Estimates from a network trained on simulations:

Within ML-r2SCAN with hybrid band edges, Si0.6Be0.4O1.6 on a 1L MoTe2 substrate (remark: a learned potential made the glass; this method failed a lab check) is found to have a conduction band discontinuity ΔEc (positive if higher in Si0.6Be0.4O1.6) of 2.48 eV. Ta2O5 on an InP substrate was studied in ML-r2SCAN with hybrid band edges (remark: a learned potential made the glass; this method failed a lab check), where its conduction band discontinuity ΔEc (positive if higher in Ta2O5) equals 1.84 eV. Within ML-r2SCAN with hybrid band edges, amorphous Tm1O1.09N0.27 on GaP (remark: a learned potential made the glass; this method failed a lab check; 4f levels left out) is found to have a conduction band discontinuity ΔEc (positive if higher in Tm1O1.09N0.27) of 0.98 eV. Be0.7Ti0.3O1.3 on a 4H-SiC substrate was studied in ML-r2SCAN with hybrid band edges (remark: a learned potential made the glass; this method failed a lab check), where its conduction band discontinuity ΔEc (positive if higher in Be0.7Ti0.3O1.3) equals 0.17 eV. Within ML-r2SCAN with hybrid band edges, amorphous Nb0.6Be0.4O1.9 on GaN (remark: a learned potential made the glass; this method failed a lab check) is found to have a conduction band discontinuity ΔEc (positive if higher in Nb0.6Be0.4O1.9) of 0.97 eV. Within ML-r2SCAN with hybrid band edges, Al0.5Si0.5O1.07N0.46 on a 1L WSe2 substrate (remark: a learned potential made the glass; this method failed a lab check) is found to have a conduction band discontinuity ΔEc (positive if higher in Al0.5Si0.5O1.07N0.46) of 1.50 eV. Within ML-r2SCAN with hybrid band edges, Mg0.9B0.1O0.64N0.27 on a Si substrate (remark: a learned potential made the glass; this method failed a lab check) is found to have a conduction band discontinuity ΔEc (positive if higher in Mg0.9B0.1O0.64N0.27) of 0.80 eV. Al0.8B0.2O0.33N0.78 on a SiGe substrate was studied in ML-r2SCAN with hybrid band edges (remark: a learned potential made the glass; this method failed a lab check), where its conduction band discontinuity ΔEc (positive if higher in Al0.8B0.2O0.33N0.78) equals 1.69 eV.